Rough figures, taken from calculations and perturbed at random.

For Sb replacing As or P at the interface of In0.5Ga0.5As grown on InP(001) (0.72×10¹⁴ cm⁻²), the shift of the band offsets (In0.5Ga0.5As less InP) expected from approximate r²SCAN is about -0.02 eV.
As for Bi substituting for Sb at the InAs/GaSb(001) heterointerface (1.33×10¹⁴ cm⁻²), the shift of the band offsets (InAs less GaSb) with approximate r²SCAN comes out at -0.01 eV.
The entry for B replacing Al or Ga at the interface of Al0.5Ga0.5As grown on GaAs(001) (1.56×10¹⁴ cm⁻²) records the approximate HSE shift of the band offsets (Al0.5Ga0.5As less GaAs) as 0.0 eV.
According to approximate HSE, the shift of the band offsets (Ge less Si0.25Ge0.75) for Ge on (001)-oriented Si0.25Ge0.75 with C occupying Ge or Si lattice sites at the interface (1.59×10¹⁴ cm⁻²) (remark: the alloy is an ordered stand-in) equals 0.0 eV.
Our approximate r²SCAN estimate of the shift of the band offsets (In0.25Ga0.75As less GaAs) for Sc replacing Ga or In at the interface of In0.25Ga0.75As grown on GaAs(001) (0.78×10¹⁴ cm⁻²) is about 0.00 eV.
With exchange and correlation described by approximate r²SCAN, the shift of the band offsets (In0.5Al0.5P less In0.5Ga0.5P) for Bi substituting for P at the In0.5Al0.5P/In0.5Ga0.5P(001) heterointerface (1.55×10¹⁴ cm⁻²) is about 0.00 eV.
The approximate r²SCAN number for the shift of the band offsets (AlAs less GaAs) of Fe replacing Al or Ga at the interface of AlAs grown on GaAs(001) (1.56×10¹⁴ cm⁻²) is about 0.06 eV.
Our approximate HSE estimate of the shift of the band offsets (Si0.75Ge0.25 less Si) for an interfacial C_Ge or C_Si defect in the Si0.75Ge0.25/Si(001) heterostructure (1.69×10¹⁴ cm⁻²) (remark: the alloy is an ordered stand-in) is 0.00 eV.
Q: What is the approximate r²SCAN shift of the band offsets (GaAs less Ge) for the O interstitial at the interface between GaAs and the Ge(110) substrate (1.46×10¹⁴ cm⁻²)? A: 0.0 eV.
Here the shift of the band offsets (In0.5Ga0.5P less GaAs) for Sb in place of As or P at the interface of In0.5Ga0.5P on GaAs(001) (1.56×10¹⁴ per cm²) is given by approximate r²SCAN as about 0.0 eV.
With exchange and correlation described by approximate HSE, the shift of the band offsets (Ge less Si) for the Ge/Si(001) heterostructure with an interfacial Ge or Si atom replaced by C (1.69×10¹⁴ cm⁻²) is about -0.02 eV.
The entry for Sb substituting for N at the Al0.25Ga0.75N/GaN(0001) heterointerface (0.71×10¹⁴ cm⁻²) records the approximate r²SCAN shift of the band offsets (Al0.25Ga0.75N less GaN) as about -0.07 eV.
Question: For an interfacial C_Ge or C_Si defect in the Si0.5Ge0.5/Si(111) heterostructure (1.95×10¹⁴ cm⁻²) (remark: the alloy is an ordered stand-in), what is the shift of the band offsets (Si0.5Ge0.5 less Si) in approximate r²SCAN? Answer: -0.08 eV.
What does approximate r²SCAN give for the shift of the band offsets (In0.5Ga0.5P less GaAs) of Sc replacing Ga or In at the interface of In0.5Ga0.5P grown on GaAs(001) (1.56×10¹⁴ cm⁻²)? about 0.02 eV.
